A fitted model's guesses for materials that may not exist (not simulated directly):

ZrP5Si (P21/m) by ML-DFT (r2SCAN) => density of states at the Fermi energy including spin-orbit interaction 0.219 per eV per atom
Th2Be5N6 (C222) by ML-hybrid DFT (HSE06) => mass per unit volume 7.40 g/cm3
Sr2PtSb (P21/m) by ML-DFT (r2SCAN) => maximum plasma energy ħω_p 3.17 eV
melt-quenched amorphous Pb33As3Te64 by ML-r2SCAN+rVV10 (remark: a learned potential made the glass) => mean number of nearest neighbours 3.6